Surrogate-model predictions

Crystal; Functional; Remark; Work of separation [J/m²]
orthorhombic Nb₂C(011)/rhombohedral Zr₃O(10-11) interface; ML-predicted r²SCAN+rVV10; -; 3.45
tetragonal Ti₄O₅(101)/rhombohedral RbLaSe₂(0001) interface; ML-predicted r²SCAN+rVV10; this method failed a lab check: work of separation; 0.25
orthorhombic Y₄C₅(010)/monoclinic Cu₂GeS₃(010) interface; ML-predicted r²SCAN+rVV10; this method failed a lab check: work of separation; 2.07
rhombohedral GeTe(11-20)/tetragonal BaZrN₂(001) interface; ML-predicted r²SCAN+rVV10; -; 0.62
rhombohedral Sb₂Te₃(0001)/trigonal MgI₂(01-11) interface; ML-predicted r²SCAN+rVV10; -; 0.21
cubic TbHg(100)/tetragonal YSi₂(103) interface; ML-predicted r²SCAN+rVV10; -; 2.44
fluorite-type PtIn₂(111)/hexagonal Si₃N₄(0001) interface; ML-predicted r²SCAN+rVV10; this method failed a lab check: work of separation; 2
rutile RuO₂(100)/monoclinic BaBiO₃(010) interface; ML-predicted r²SCAN+rVV10; this method failed a lab check: work of separation; 1.7
trigonal SnS₂(0001)/tetragonal CdAs₂(100) interface; ML-predicted r²SCAN+rVV10; -; 0.48
hexagonal Co(0001)/cubic PbS(111) interface; ML-predicted r²SCAN+rVV10; this method failed a lab check: work of separation; 0.7
chalcopyrite CuInTe₂(110)/rhombohedral Bi₂Te₂Se(0001) interface; ML-predicted r²SCAN+rVV10; -; 0.18
tetragonal Nb₃B₂(100)/hexagonal Co(0001) interface; ML-predicted r²SCAN+rVV10; -; 4.66
Cmcm TiSi2(010) on Pm-3m VTc(111); ML-predicted r²SCAN+rVV10; -; 5.32
bcc Li(100)/rhombohedral Ga₂O₃(10-11) interface; ML-predicted r²SCAN+rVV10; this method failed a lab check: work of separation; 3.18
hexagonal YCu₅(0001)/antifluorite Rh₂P(111) interface; ML-predicted r²SCAN+rVV10; -; 3.02
Pt(111) deposited on Mo-terminated cubic perovskite-type SrMoO₃(001); ML-predicted r²SCAN+rVV10; this method has passed no lab check, and failed one on pairs that react; 2.43
bcc W(100)/tetragonal ZnSnP₂(110) interface; ML-predicted r²SCAN+rVV10; this method failed a lab check: work of separation; 3.45
Pm-3n Nb3Pt(110) on Pnma YAlO3(001); ML-predicted r²SCAN+rVV10; this method failed a lab check: work of separation; 2.25
P-3m1 PtTe2(0001) on P-3m1 Sc2C(0001); ML-predicted r²SCAN+rVV10; -; 2.15
Pm-3n Cr3Si(111) on P63/mmc Sr(0001); ML-predicted r²SCAN+rVV10; -; 1.9
P63/mmc Hf(10-10) on P21/c Ba3P14(010); ML-predicted r²SCAN+rVV10; this method failed a lab check: work of separation; 3.38
cubic TiC(100)/B2 HoMg(100) interface; ML-predicted r²SCAN+rVV10; -; 2.45
cubic NiMnSb(110)/cubic ZrC(100) interface; ML-predicted r²SCAN+rVV10; -; 2.16
cubic CsCl(110)/cubic PbS(100) interface; ML-predicted r²SCAN+rVV10; -; 0.29